- Ta4SiGeO14 (C2): ML-r²SCAN (remark: without LO-TO splitting) highest optical phonon frequency at Γ 1022 1/cm
- TlAgUS3 (Cmcm, orthorhombic), U vacancy defect, at the allowed chemical potentials that minimize its formation energy: ML-r2SCAN+rVV10 with HSE06 band edges (remark: further charges may be stable) defect formation energy with EF halfway between the VBM and CBM 1.7 eV